Estimates, from a fitted model

# ML-estimated bulk modulus K [GPa]; ML-estimated energy of formation [eV/atom]; ML-estimated melting point [K]; ML-estimated Debye temperature [K]; ML-estimated mean atomic volume [Å^3]
ReZrNd₃GeO₈ | 158 -3.09 2080 403 13.42
Al₆Sb | 68 0.00 863 350 20.0
Ca0.6Ba0.4H8O5 | 32.2 -1.41 580 387 8.75
Y5In3 | 57 -0.54 1623 221 28.6
InN0.9Br0.1 | 122 -0.17 1585 348 15.96
KSm3Hf3O11 | 160 -3.71 2380 442 13.98
Ca₅As₂.₉₄O₀.₀₆ | 50.0 -1.28 1826 311 26.4
cadmium orthovanadate | 100 -1.99 1424 352 12.93
BaGe₁₂Rh₄ (Im3̄, no. 204) | 111 -0.40 1245 289 18.23
MnK₃H₅ | 17.7 -0.25 791 307 18.49
Sn₂Be₂GeO₈ | 156 -2.28 1703 560 10.63
Sr₆As₃H₄ClO₁₅ | 64 -2.36 1434 352 14.24
KSb₃ | 15.8 -0.23 693 157 35.9
Co₄Sb₂O₉ | 169 -1.49 1793 466 10.99
Ge₄Ru | 122 -0.17 1115 383 16.98
K24Ge136 | 54 -0.08 776 275 23.2